ML-r2SCAN+rVV10 gives a-Te₄₄Sn₃₅Se₂₁ (remark: a learned potential made the glass) a tensile modulus of 23.6 GPa.
ML-r2SCAN+rVV10 predicts that a-TiO₂-TeO₂-Nb₂O₅-Ta₂O₅ (molar ratio 77.2:14.1:6.5:2.2) (remark: a learned potential made the glass) has a tensile modulus of 99 GPa.
ML-r²SCAN predicts that amorphous Fe₈₃B₉Co₈ alloy (remark: a learned potential made the glass; the modulus is about 15% above a fully relaxed glass's) has a tensile modulus of 155 GPa.
ML-r2SCAN+rVV10 predicts that amorphous Sn59Al23Zr13Zn5 oxide (remark: a learned potential made the glass) has a tensile modulus of 137 GPa.
ML-r2SCAN+rVV10 gives a-La₅₃Si₄₇ (2.421 g/cc) (remark: a learned potential made the glass) a tensile modulus of 65 GPa.
ML-r2SCAN+rVV10 predicts that a-HfO₂-Nb₂O₅-TiO₂-SiO₂ (molar ratio 70.3:8.1:13:8.6) (remark: a learned potential made the glass) has a tensile modulus of 128 GPa.
ML-r2SCAN+rVV10 predicts that amorphous Cu59Zr41 oxynitride with 12% N (remark: a learned potential made the glass) has a tensile modulus of 104 GPa.
ML-r²SCAN predicts that amorphous Co₆₄B₂₂Nb₁₄ alloy (remark: a learned potential made the glass; the modulus is about 15% above a fully relaxed glass's) has a tensile modulus of 191 GPa.
ML-r2SCAN+rVV10 gives a-GeO₂-In₂O₃-ZnO (molar ratio 69.7:14.3:16) (remark: a learned potential made the glass) a tensile modulus of 79 GPa.
ML-r2SCAN+rVV10 gives amorphous Sb15Se58S27 (remark: a learned potential made the glass) a tensile modulus of 13.7 GPa.
ML-r2SCAN+rVV10 gives a-P₄₆Te₃₄S₂₀ (remark: a learned potential made the glass) a tensile modulus of 19.7 GPa.
ML-r2SCAN+rVV10 gives amorphous Hf60La34Y6 oxide (remark: a learned potential made the glass) a tensile modulus of 115 GPa.